Estimates, from a fitted model

Columns: ML-estimated band gap [electron volts]; ML-estimated thermal conductivity λ [W/(m K)]; ML-estimated incompressibility [GPa]; ML-estimated formation enthalpy [eV/atom]
Cd2Pb5Sb5F = 0.27, 3.5, 41, -0.27
Fddd K2V0.5Ta0.5CuS4 = 1.98, 1.1, 24, -1.1
BaHo2Te3.92O0.08 = 1.44, 1.0, 41, -1.8
Pnma EuHo2Te4 = 1.13, 0.9, 43, -1.7
P-1 Cu0.06Sr0.94CdAs2O7 = 3.69, 2.2, 77, -1.9
P63/mmc MoS1.06Se0.94 = 1.68, 36, 52, -0.9
Lu2Co0.96Fe0.04PtO6 = 1.91, 3.4, 200, -2.4
NaAg2.7Li0.3Se2 = 1.08, 0.32, 42, -0.50